Surrogate-model predictions

Task: estimate the ML-r²SCAN+rVV10 result for the PdHg(101)/AlGaN2(010) [wurtzite (10-10)] interface (remark: this method failed a lab check: work of separation).
Answer: work of separation 1.79 J/m²

Q: What does ML-r²SCAN+rVV10 give for Pm-3m ZrRu(100) on Pm-3m YPd3(100)?
A: The work of separation is 4.44 J/m².

Task: estimate the ML-r²SCAN+rVV10 result for Pm-3m PdCu3(100) on Pnma IrGe(011).
Answer: work of separation 2.9 J/m²

Q: What does ML-r²SCAN+rVV10 give for the CaTi2O4(001)/Mg2SiO4(100) interface (remark: this method failed a lab check: work of separation)?
A: The work of separation is 2.19 J/m².

Task: estimate the ML-r²SCAN+rVV10 result for Fm-3m Cu(111) on I4/mmm Pt2Si(101).
Answer: work of separation 2.94 J/m²

Task: estimate the ML-r²SCAN+rVV10 result for the Hf5Te4(110)/BiO2(100) interface (remark: this method failed a lab check: work of separation).
Answer: work of separation 1.5 J/m²

Task: estimate the ML-r²SCAN+rVV10 result for the GaF3(10-14)/BeSiN2(010) interface.
Answer: work of separation 2.43 J/m²

Task: estimate the ML-r²SCAN+rVV10 result for the MoC(11-20)/PrB6(111) interface.
Answer: work of separation 3.3 J/m²

Task: estimate the ML-r²SCAN+rVV10 result for the Na(110)/IrO2(101) interface.
Answer: work of separation 2.27 J/m²

Q: What does ML-r²SCAN+rVV10 give for the FeCo(110)/HfSi2(001) interface?
A: The work of separation is 3.96 J/m².

Task: estimate the ML-r²SCAN+rVV10 result for the LaMg(100)/Cr5B3(112) interface.
Answer: work of separation 3.05 J/m²

Task: estimate the ML-r²SCAN+rVV10 result for P-6m2 NbN(10-10) on P2/c ScTaO4(110) (remark: this method failed a lab check: work of separation).
Answer: work of separation 1.19 J/m²

Task: estimate the ML-r²SCAN+rVV10 result for the ZrPtGe(100)/Cr5B3(112) interface.
Answer: work of separation 4.23 J/m²

Task: estimate the ML-r²SCAN+rVV10 result for Zr(0001) in contact with B-terminated aluminium diboride-type HfB2(0001) (remark: this method has passed no lab check, and failed one on pairs that react).
Answer: work of separation 7.8 J/m²

Task: estimate the ML-r²SCAN+rVV10 result for I41/amd YVO4(100) on Fdd2 Ba3P4(010).
Answer: work of separation 0.76 J/m²

Q: What does ML-r²SCAN+rVV10 give for Pm-3m ScAl3(100) on P4/nmm ZrS(001)?
A: The work of separation is 0.96 J/m².